A fitted model's guesses:

Crystal; Functional; Remark; Conduction band offset of Al0.6Ge0.4O1.7 with respect to InAs [eV]
indium arsenide–a-Al0.6Ge0.4O1.7 interface; ML-r2SCAN with hybrid band edges; "a learned potential made the glass; this method failed a lab check"; 2.81